Estimates for ideal, clean interfaces

Task: estimate the ML-r2SCAN+rVV10 result for Pnma PtGe(011) on Im-3m Ta(110).
Answer: work of separation 3.7 J/m²

Q: What does ML-r2SCAN+rVV10 give for Sr(001) in contact with MoO2(100) (remark: this method has passed no lab check, and failed one on pairs that react)?
A: The work of separation is 2 J/m².

Q: What does ML-r2SCAN+rVV10 give for orthorhombic Zr3AlN(001) on trigonal Pd3P2S8(0001) (remark: this method failed a lab check: work of separation)?
A: The work of separation is 2.6 J/m².

Q: What does ML-r2SCAN+rVV10 give for Pnma Ir2Si(100) on P6/mmm LaCu2(10-11)?
A: The work of separation is 3.5 J/m².

Task: estimate the ML-r2SCAN+rVV10 result for tetragonal Ti5Se4(110) on orthorhombic RuSb2(101) (remark: this method failed a lab check: work of separation).
Answer: work of separation 1.4 J/m²

Q: What does ML-r2SCAN+rVV10 give for hexagonal Mg(0001) on tetragonal NbP(101)?
A: The work of separation is 2.1 J/m².

Q: What does ML-r2SCAN+rVV10 give for Cmcm Zr3AlN(001) on P-3m1 CaMg2As2(10-11) (remark: this method failed a lab check: work of separation)?
A: The work of separation is 1.4 J/m².

Q: What does ML-r2SCAN+rVV10 give for D022 NbGa3(001) on bcc Na(100)?
A: The work of separation is 1.1 J/m².